Surrogate-model predictions for materials that may not exist.

potassium gallium germanide (KGaGe) in No. 194 was studied in ML-r2SCAN shifted to the HSE06 gap, where its ordinary refractive index at 589 nm equals 3.4. potassium silver cerium bromide (KAgCeBr₆) in No. 102 was studied in ML-r2SCAN+rVV10 shifted to the HSE06 gap, where its ordinary refractive index at 589 nm equals 2.4. cesium magnesium scandium fluoride (CsMgScF₆) in No. 163 was studied in ML-r2SCAN+U shifted to the HSE06 gap, where its ordinary refractive index at 589 nm equals 1.4. GeIn₂S₄ in No. 123 was studied in ML-r2SCAN+rVV10 shifted to the HSE06 gap, where its ordinary refractive index at 589 nm equals 3.4. calcium copper fluoride (CaCuF₄) in No. 119 was studied in ML-r2SCAN shifted to the HSE06 gap, where its ordinary refractive index at 589 nm equals 1.5. Within ML-r2SCAN+U shifted to the HSE06 gap, lithium iron fluoride (Li₂FeF₄) in No. 136 is found to have an ordinary refractive index at 589 nm of 1.5. rubidium indium vanadium chloride (RbInVCl₆) in No. 163 was studied in ML-r2SCAN+U+rVV10 shifted to the HSE06 gap, where its ordinary refractive index at 589 nm equals 1.8. Within ML-r2SCAN shifted to the HSE06 gap, bismuth magnesium oxide (Bi₂MgO₄) in No. 139 is found to have an ordinary refractive index at 589 nm of 2.7. Fe4VF6 in P42/nmc was studied in ML-r2SCAN+U shifted to the HSE06 gap, where its ordinary refractive index at 589 nm equals 2.0. Within ML-r2SCAN shifted to the HSE06 gap, Ba₂FN in No. 160 is found to have an ordinary refractive index at 589 nm of 2.5. Br₂Cs₂GeI₂ in No. 139 was studied in ML-r2SCAN+rVV10 shifted to the HSE06 gap, where its ordinary refractive index at 589 nm equals 2.6. BaAcAlO4 in P3m1 was studied in ML-r2SCAN+U shifted to the HSE06 gap, where its ordinary refractive index at 589 nm equals 1.9. Within ML-r2SCAN shifted to the HSE06 gap, Ba4PdO6 in R-3c is found to have an ordinary refractive index at 589 nm of 2.3. BaClPZn in No. 129 was studied in ML-r2SCAN shifted to the HSE06 gap, where its ordinary refractive index at 589 nm equals 2.8. silver indium gallium selenide (Ag₂InGaSe₄) in No. 82 was studied in ML-r2SCAN shifted to the HSE06 gap, where its ordinary refractive index at 589 nm equals 3.0. Within ML-r2SCAN+rVV10 shifted to the HSE06 gap, silver indium tin selenide (AgInSnSe₄) in No. 82 is found to have an ordinary refractive index at 589 nm of 3.2. Within ML-r2SCAN+U shifted to the HSE06 gap, BiInO3 in R3c is found to have an ordinary refractive index at 589 nm of 2.4. Within ML-r2SCAN+rVV10 shifted to the HSE06 gap, In2GaN3 in I-4m2 is found to have an ordinary refractive index at 589 nm of 2.7. Within ML-r2SCAN+U+rVV10 shifted to the HSE06 gap, Br₂CoF₅MnRb₃ in No. 139 is found to have an ordinary refractive index at 589 nm of 1.6. Within ML-r2SCAN shifted to the HSE06 gap, SrNb2O6 in P-31m is found to have an ordinary refractive index at 589 nm of 2.1. Within ML-r2SCAN+U shifted to the HSE06 gap, BaMn₂Mo₂O₁₂Sn₃ in No. 119 is found to have an ordinary refractive index at 589 nm of 2.5. Mn2Fe6O13 in R-3 was studied in ML-r2SCAN shifted to the HSE06 gap, where its ordinary refractive index at 589 nm equals 2.7. Within ML-r2SCAN shifted to the HSE06 gap, TlInHfF6 in P312 is found to have an ordinary refractive index at 589 nm of 1.7.